Surrogate-model predictions

Task: estimate the ML-predicted HSE06 result for the complex formed by a vanadium interstitial defect and a Ni interstitial defect in wurtzite aluminium nitride (space group P63mc).
Answer: binding energy (positive if they attract) (Ni_i(0) + vanadium_i(-1) → Ni_i–vanadium_i(-1)) 1 eV

Task: estimate the estimated HSE06 result for K occupying one Zr site adjacent to the As_O substitutional defect in monoclinic ZrO2.
Answer: binding energy for E_F pinned at the conduction band's bottom -0.33 eV

Task: estimate the ML-HSE06 result for calcium on the gallium site next to lithium in place of one gallium atom in ZB GaAs.
Answer: binding energy (positive if they attract) (Ca_Ga(-1) + Li_Ga(-1) → Ca_Ga–Li_Ga(-2)) -0.04 eV

Task: estimate the ML-HSE06 result for Li in place of one Ga atom paired with an O interstitial in wurtzite GaN (space group P63mc).
Answer: binding energy of the 0 complex 2.05 eV

Q: What does ML-HSE06 give for a nearest-neighbor pair of S substituting for O and substitutional Ge on the Al sublattice in θ-Al2O3?
A: The binding energy when E_F lies at the conduction band's bottom is 0.68 eV.

Q: What does estimated HSE06 give for Zn on B's site next to interstitial O in h-BN (space group P63/mmc)?
A: The binding energy for Zn_B(-1) + O_i(-2) → Zn_B–O_i(-3) is -0.81 eV.

Task: estimate the surrogate HSE06 result for Ca on Ga's site next to interstitial Cu in β-Ga2O3 (space group C2/m).
Answer: binding energy (positive if they attract) (Ca_Ga(0) + Cu_i(+2) → Ca_Ga–Cu_i(+2)) 0.53 eV

Task: estimate the ML-HSE06 result for the C_Si-Lu_Si pair in 3C-SiC.
Answer: charge-conserving binding energy for C_Si(0) + Lu_Si(0) → C_Si–Lu_Si(0) 0.98 eV

Q: What does estimated HSE06 give for substitutional O on the C sublattice next to interstitial Ni in C (space group Fd-3m)?
A: The binding energy of the neutral pair is 2.72 eV.

Q: What does estimated HSE06 give for a nearest-neighbor pair of an O_i interstitial and Nb at a Si site in alpha-quartz SiO2?
A: The equilibrium binding energy at the valence band's top is -0.54 eV.

Q: What does ML-estimated HSE06 give for the C_O-Mg_Sn complex in litharge-type SnO?
A: The stabilization energy of the pair in C_O(+4) + Mg_Sn(0) → C_O–Mg_Sn(+4) is 2.15 eV.

Q: What does ML-predicted HSE06 give for Mg on Ge's site next to Y on Ge's site in rutile GeO2?
A: The energy gain upon Mg_Ge(-2) + Y_Ge(-1) → Mg_Ge–Y_Ge(-3) is -0.79 eV.

Q: What does ML-estimated HSE06 give for the Si_Zn substitutional defect paired with the N_Te substitutional defect at nearest-neighbour distance in zinc-blende ZnTe?
A: The neutral-state association energy is 1.97 eV.

Task: estimate the surrogate HSE06 result for Y at a site normally held by Hf and I at a site normally held by O side by side in Hf0.5Zr0.5O2 in hafnia's polar orthorhombic form, with Hf and Zr in alternate (001) planes.
Answer: binding energy (positive if they attract) (I_O(+5) + Y_Hf(+1) + h⁺ → I_O–Y_Hf(+7)) 1.18 eV

Q: What does surrogate HSE06 give for As on O's site next to W on Sn's site in rutile SnO2?
A: The energy released by the reaction As_O(-1) + W_Sn(+1) → As_O–W_Sn(0) is 1.26 eV.

Q: What does surrogate HSE06 give for the nearest-neighbour pair of a single C atom replacing O and Ta at a site normally held by Ti in anatase (TiO2)?
A: The association energy for C_O(+4) + Ta_Ti(+1) → C_O–Ta_Ti(+5) is -0.4 eV.

Task: estimate the estimated HSE06 result for Mn on the La site beside Be replacing a La atom in hexagonal La2O3.
Answer: binding energy (positive if they attract) (Be_La(-1) + Mn_La(-2) → Be_La–Mn_La(-3)) 0.18 eV

Q: What does surrogate HSE06 give for the nearest-neighbour configuration of the C_N substitutional defect and the Sc_Si substitutional defect in beta-Si3N4 (space group P63/m)?
A: The binding energy (positive if they attract) (between neutral defects) is 1.22 eV.

Q: What does ML-estimated HSE06 give for one H atom in an interstitial position paired with a single K interstitial at nearest-neighbour distance in rock-salt MgO?
A: The energy gain upon H_i(-1) + K_i(+1) → H_i–K_i(0) is 0.78 eV.

Task: estimate the ML-HSE06 result for S on Ge's site next to Sr on Ge's site in germanium.
Answer: binding energy (Fermi level at mid-gap) 2.17 eV

Q: What does ML-HSE06 give for a nearest-neighbor pair of a N_O substitution and B on the Hf site in monoclinic HfO2?
A: The stabilization energy of the pair in B_Hf(+1) + N_O(+4) → B_Hf–N_O(+5) is 3.77 eV.

Q: What does ML-estimated HSE06 give for the Ta_In-V_Ga pair in crystalline InGaZnO4, with Ga and Zn ordered in rows?
A: The complex binding energy, Ta_In(+2) + v_Ga(-3) → Ta_In–v_Ga(-1) is 2.11 eV.

Q: What does ML-predicted HSE06 give for Ga on Zn's site next to interstitial Li in zincite (ZnO)?
A: The neutral-state association energy is -0.56 eV.

Q: What does ML-estimated HSE06 give for the Be_B-In_B pair in zinc-blende BAs?
A: The charge-conserving binding energy for Be_B(-1) + In_B(0) + h⁺ → Be_B–In_B(0) is 0.2 eV.